Rough figures, taken from calculations and perturbed at random

{"formula": "monoclinic ZrO2", "case": "nearest-neighbour configuration of Ca at a site normally held by Zr and the F_i defect", "xc": "approximate HSE06", "remark": "Ca_Zr–F_i(-1) can rearrange into a lower defect; the host may rearrange around Ca_Zr–F_i(-1); Ca_Zr–F_i can rearrange into a lower defect; the host may rearrange around Ca_Zr(0); F_i can rearrange into a lower defect", "binding energy of the complex formed via Ca_Zr(0) + F_i(-1) → Ca_Zr–F_i(-1) [eV]": 2.01}
{"formula": "Hf0.5Zr0.5O2 in hafnia's polar orthorhombic form, with Hf and Zr in alternate (001) planes", "case": "substitutional Ga on the Hf site paired with Al at a site normally held by Hf at nearest-neighbour distance", "xc": "approximate HSE06", "remark": "the host may rearrange around Al_Hf–Ga_Hf(0); the host may rearrange around Al_Hf(+1); the host may rearrange around Ga_Hf(+1)", "binding energy with the Fermi level at the host's own trapped hole's level [eV]": 1.43}